Machine-learning estimates, not calculations

We ran ML-r2SCAN+rVV10 on Pnma K2SO4(100) on P63/mmc GaSe(0001) and found that its work of interfacial separation is 0.15 J/m².
When Fm-3m HfN(100) on Pm-3m HoHg(111) is calculated with ML-r2SCAN+rVV10, the work of interfacial separation is 2.08 J/m².
We ran ML-r2SCAN+rVV10 on a film of AlB2-type YSi2(11-20) on cubic K2PtCl6(111) (remark: this method failed a lab check: work of separation) and found that its work of interfacial separation is 0.68 J/m².
When a film of orthorhombic SrSn(010) on cubic RhSi(110) is calculated with ML-r2SCAN+rVV10, the work of interfacial separation is 1.51 J/m².